Rough figures, taken from calculations and perturbed at random

approximate HSE06 gives a complex of an O substitutional on N and a B substitutional on Al in wurtzite AlN (P63mc) a transition level above valence band (0/-1) of 5.1 eV. approximate HSE06 predicts that C on Ga's site next to Sc on Ga's site in wurtzite GaN (P63mc) has a transition level above valence band (+1/0) of 3.28 eV. approximate HSE06 predicts that Nb on Hf's site next to interstitial N in monoclinic HfO2 (P21/c) (remark: Nb_Hf–N_i can rearrange into a lower defect; N_i can rearrange into a lower defect) has a binding energy (positive if they attract) (Nb_Hf(+1) + N_i(+1) → Nb_Hf–N_i(+2)) of -0.06 eV. approximate HSE06 gives As on Si's site next to P on Si's site in alpha-quartz SiO2 (P3221) a binding energy (positive if they attract) (As_Si(+1) + P_Si(+1) → As_Si–P_Si(+2)) of -1.71 eV. approximate HSE06 gives Al on Si's site next to N on O's site in HfSiO4 (I41/amd) (remark: Al_Si–N_O(+4) has rearranged away from the named sites; N_O(+5) may not be converged; the host may rearrange around N_O(+5)) a binding energy (positive if they attract) (Al_Si(-1) + N_O(+5) → Al_Si–N_O(+4)) of 4.49 eV. approximate HSE06 predicts that S on C's site next to interstitial H in 4H-SiC (P63mc) has a binding energy (positive if they attract) (Fermi level at mid-gap) of 1.26 eV. approximate HSE06 gives a complex of H at an interstitial site and a substitutional B atom in C (Fd-3m) a binding energy (positive if they attract) (B_C(-1) + H_i(0) → B_C–H_i(-1)) of -0.23 eV. approximate HSE06 gives a C substitutional on O in hexagonal La2O3 (P-3m1) a transition level below conduction band (0/-1) of 2.28 eV. approximate HSE06 predicts that a complex of a substitutional Sb atom and a substitutional Pt atom in diamond cubic Si has a binding energy (positive if they attract) (Pt_Si(-1) + Sb_Si(+1) → Pt_Si–Sb_Si(0)) of 0.35 eV. approximate HSE06 gives an As vacancy in zinc-blende GaAs (remark: v_As can rearrange into a lower defect) a transition level above valence band (+1/-1) of 0.58 eV. approximate HSE06 predicts that a complex of H at an interstitial site and a Ga substitutional on Al in theta-Al2O3 has a binding energy (positive if they attract) (Ga_Al(0) + H_i(-1) → Ga_Al–H_i(-1)) of -0.09 eV. approximate HSE06 gives a complex of a Se vacancy and a Mo substitutional on W in 2H-WSe2 a binding energy (positive if they attract) (Mo_W(0) + v_Se(-1) → Mo_W–v_Se(-1)) of 0.31 eV. approximate HSE06 predicts that migration of the Li_Ca–V_Ca pair in fluorite-type CaF2 (Fm-3m) (q=-3) (remark: The guest and the vacancy have formal charges of one sign, so they may repel, and be kept together only by the definition) has a migration barrier (in all three dimensions) of 1.28 eV. approximate HSE06 predicts that Mg on B's site in BN (F-43m) has a transition level above valence band (0/-1) of 0.48 eV. approximate HSE06 gives a complex of a W substitutional on Hf and a N substitutional on O in Hf1 O4 Zr1 (Pc) (an ordered alloy) (remark: a level of N_O–W_Hf may be missing) a transition level above valence band (-1/-3) of 4.55 eV. approximate HSE06 gives a complex of an O vacancy and a Ca substitutional on Zr in monoclinic ZrO2 a transition level below conduction band (0/-1) of 1.27 eV. approximate HSE06 predicts that a complex of a Si substitutional on Ga and a N substitutional on O in β-Ga2O3 (remark: the host may rearrange around N_O–Si_Ga(+6); N_O–Si_Ga(+6) may not be converged; N_O–Si_Ga(+5) is lower with its parts further apart; N_O–Si_Ga(+5) has rearranged away from the named sites; the host may rearrange around N_O–Si_Ga(+5); N_O–Si_Ga(+5) may not be converged) has a transition level above valence band (+6/+5) of 0.57 eV. approximate HSE06 predicts that a complex of an Al substitutional on Ge and an Al substitutional on Ge in α-quartz GeO2 (P3121) (remark: the host may rearrange around Al_Ge–Al_Ge(+1); a lower state of Al_Ge–Al_Ge(+1) may be missing) has a binding energy (positive if they attract) (Al_Ge(0) + Al_Ge(+1) → Al_Ge–Al_Ge(+1)) of 1.61 eV.